Predictions of a model fitted to DFT for real and hypothetical materials (not calculations).

When tetragonal AlMg$_{30}$NaO$_{32}$ in P4/mmm is calculated with ML-r2SCAN, the r2SCAN high-frequency relative permittivity is 2.96.